Surrogate-model predictions

CsS(011) [Immm]/KNdS2(10-14) [R-3m] by ML-predicted r2SCAN+rVV10 → work of interfacial separation 0.3 J m-2
Al-ended LiAlO2(101) (γ-LiAlO2 structure) covered by Ca(001) by ML-predicted r2SCAN+rVV10 (remark: this method failed a lab check: a work of adhesion's change between two substrates) → work of separation (WoS) 1.9 J m-2
Si-ended Ti3SiC2(0001) (312 MAX structure) covered by Mo(110) by ML-predicted r2SCAN+rVV10 (remark: this method has passed no lab check, and failed one on pairs that react) → work of separation (WoS) 4.7 J m-2
ScSi(010) [Cmcm]/Ti3AlC2(0001) [P63/mmc] by ML-predicted r2SCAN+rVV10 → work of interfacial separation 2.8 J m-2
Co(10-11) [P63/mmc]/BaMgF4(010) [Cmc21] by ML-predicted r2SCAN+rVV10 (remark: this method failed a lab check: work of separation) → work of interfacial separation 0.5 J m-2
Sn(100) [I41/amd]/SrTl(100) [Pm-3m] by ML-predicted r2SCAN+rVV10 → work of interfacial separation 1.5 J m-2
Na2O(111) (antifluorite structure) covered by Al(111) by ML-predicted r2SCAN+rVV10 (remark: this method failed a lab check: a work of adhesion's change between two substrates) → work of separation (WoS) 0.4 J m-2
P-3m1 HfTe2(0001) on I4/mcm TlInSe2(100) by ML-predicted r2SCAN+rVV10 (remark: this method failed a lab check: work of separation) → work of interfacial separation 0.2 J m-2
LaS(100) [Fm-3m]/HfC(100) [Fm-3m] by ML-predicted r2SCAN+rVV10 → work of interfacial separation 1.2 J m-2
Pm-3m HoHg(100) on Pm-3n Mo3Ge(100) by ML-predicted r2SCAN+rVV10 → work of interfacial separation 3.4 J m-2
R-3m Sr2NI(0001) on I4/mmm Ba2ZnN2(101) by ML-predicted r2SCAN+rVV10 → work of interfacial separation 0.3 J m-2
Bi12GeO20(100) [I23]/Sr3BiN(100) [Pm-3m] by ML-predicted r2SCAN+rVV10 → work of interfacial separation 1.4 J m-2